Machine-learning estimates for real and hypothetical materials (not simulated directly).

- DyGe7Al5 (space group Imm2): ML-r²SCAN compression modulus 74 GPa